Properties predicted by machine learning for real and hypothetical materials (not simulated directly).

Crystal  Space group  Theory  Result
Au1 Ba2 P2 Pt3 Zn3  C2/m  ML-r2SCAN meta-GGA  ħω_p 3.5 eV
Ge3 Sb12 Se1  Pmmm  ML-r2SCAN meta-GGA  ħω_p 5.6 eV
KSr2Au4  R-3m  ML-r2SCAN, from the Fermi surface  direction-averaged plasma frequency 3.5 eV
calcium platinum germanide Ca₂Pt₃Ge₂  C2/m  ML-r2SCAN meta-GGA  ħω_p 3.7 eV